Estimates for ideal, clean interfaces

formula  functional  ideal work of separation [J/m²]
SnO2(101) (P42/mnm)/Mg2SiO4(100) (Pnma) junction  ML-estimated r2SCAN+rVV10  1.9